Surrogate-model predictions for materials that may not exist (not calculations).

ML-r2SCAN+rVV10 run on SrCaAuBi (F-43m) finished: vibrational contribution to the free energy at 600 K = -274 meV atom⁻¹
ML-r2SCAN meta-GGA run on Ca6Si2Sn3GeN12 (I-4) finished: vibrational contribution to the free energy at 600 K = -38 meV atom⁻¹
ML-r2SCAN meta-GGA run on Nb5MoMn4 (P4/mmm) finished: vibrational contribution to the free energy at 600 K = -121 meV atom⁻¹
ML-r2SCAN+U run on MgAm2O4 (I41/a) finished: vibrational contribution to the free energy at 600 K = -85 meV atom⁻¹
ML-r2SCAN+U run on Ra9Sr3Hf4S8O36 (P2_1) finished: vibrational contribution to the free energy at 600 K = -81 meV atom⁻¹
ML-r2SCAN+U run on CaCrSbO6 (P4_2nm) finished: vibrational contribution to the free energy at 600 K = -33 meV atom⁻¹
ML-r2SCAN+U run on Mg3Zn2Se6O2 (C2/c) finished: vibrational contribution to the free energy at 600 K = -137 meV atom⁻¹
ML-r2SCAN+U run on Sr2Mn3V5P2O21 (Cm) finished: vibrational contribution to the free energy at 600 K = -34 meV atom⁻¹
ML-r2SCAN meta-GGA run on AgNbS3 (Cmcm) finished: vibrational contribution to the free energy at 600 K = -127 meV atom⁻¹
ML-r2SCAN meta-GGA run on CaAu2F8 (P21/c) finished: vibrational contribution to the free energy at 600 K = -108 meV atom⁻¹
ML-r2SCAN meta-GGA run on K6CrS8 (Fm-3m) finished: vibrational contribution to the free energy at 600 K = -166 meV atom⁻¹
ML-r2SCAN meta-GGA run on ordered Cu3Ta0.5Nb0.5Te4 (F-43m) finished: vibrational contribution to the free energy at 600 K = -196 meV atom⁻¹
ML-r2SCAN meta-GGA run on Pr7DyGa4O18 (P2_1/c) finished: vibrational contribution to the free energy at 600 K = -72 meV atom⁻¹
ML-r2SCAN meta-GGA run on ordered Ba0.5Sr0.5Cu2O3 (P-1) finished: vibrational contribution to the free energy at 600 K = -90 meV atom⁻¹
ML-r2SCAN+rVV10 run on Ba8ZnAs5Pb (C2/m) finished: vibrational contribution to the free energy at 600 K = -257 meV atom⁻¹
ML-r2SCAN meta-GGA run on Ba2Ga2Si4O13 (C2/c) finished: vibrational contribution to the free energy at 600 K = -23 meV atom⁻¹